compound  symmetry  case  theory  remark  result
GaHg2AgS4  Cm  Cl_S center  an ML model of the study of a defect (r²SCAN+rVV10, against HSE06's band edges)  further charges may be stable  defect formation energy E_f (EF at midgap, most favorable chemical potentials) 0.11 eV
LaSiP3  P2_1/c  V_Si center, defect formation energy minimized over growth conditions  ML-r²SCAN with HSE06 band edges  further charges may be stable  defect formation energy at mid-gap 1.52 eV
BiYSe3  P2_1/m  Zr_Y center, defect formation energy minimized over growth conditions  ML-r²SCAN+rVV10 with HSE06 band edges  further charges may be stable  defect formation energy at mid-gap 0.15 eV
B6O  R-3m  interstitial H, in the growth that favours it most  ML-r²SCAN with HSE06 band edges  further charges may be stable  defect formation energy at mid-gap 2.24 eV
Cu2ZnSiTe4  I-42m  Sb on Te's site, in the growth that favours it most  ML-r²SCAN+rVV10 with HSE06 band edges  further charges may be stable  defect formation energy at mid-gap 0.84 eV
TlCu3Ti2S5  Cmcm  S vacancy, in the growth that favours it most  ML-r²SCAN with HSE06 band edges  further charges may be stable  defect formation energy at mid-gap 1.75 eV
La2MgO2Se2  P-4m2  N on Se's site  an ML model of the study of a defect (r²SCAN, against HSE06's band edges)  further charges may be stable  defect formation energy E_f (EF at midgap, most favorable chemical potentials) 2.06 eV
cesium hydroxide  Pnma  Ca_Cs center, defect formation energy minimized over growth conditions  ML-r²SCAN with HSE06 band edges  further charges may be stable  defect formation energy at mid-gap 0.59 eV
CdAg2GeTe3Se  Cm  Y_Ge center, defect formation energy minimized over growth conditions  ML-r²SCAN+rVV10 with HSE06 band edges  further charges may be stable  defect formation energy at mid-gap 2.03 eV
SnMg2GeP4  I-4  Hf_Mg center, defect formation energy minimized over growth conditions  ML-r²SCAN with HSE06 band edges  further charges may be stable  defect formation energy at mid-gap 2.43 eV
Sb2(SO4)3  P21/c  As on Sb's site, in the growth that favours it most  ML-r²SCAN with HSE06 band edges  further charges may be stable  defect formation energy at mid-gap 0.38 eV
CuInAsO3I  P-1  N on O's site  an ML model of the study of a defect (r²SCAN+rVV10, against HSE06's band edges, with one trapped carrier's self-interaction removed)  further charges may be stable  defect formation energy E_f (EF at midgap, most favorable chemical potentials) 2.45 eV
yttrium(III) selenide  C2/m  Se_Y center, defect formation energy minimized over growth conditions  ML-r²SCAN+rVV10 with HSE06 band edges  further charges may be stable  defect formation energy at mid-gap 1.94 eV
Sc2S3  P-1  F on S's site, in the growth that favours it most  ML-r²SCAN with HSE06 band edges  further charges may be stable  defect formation energy at mid-gap 0.27 eV
Ga2AsP  P-4m2  Sn_Ga center, defect formation energy minimized over growth conditions  ML-r²SCAN with HSE06 band edges  further charges may be stable  defect formation energy at mid-gap 0.46 eV
tellurium  P3_121  Al_i center  an ML model of the study of a defect (r²SCAN+rVV10, against HSE06's band edges)  further charges may be stable  defect formation energy E_f (EF at midgap, most favorable chemical potentials) 2.07 eV